Ga–Sb–Se glass (49 at.% Ga, 4 at.% Sb and 47 at.% Se) / ML-r2SCAN+D3 (remark: a learned potential made the glass) / form. energy: -0.54 eV/atom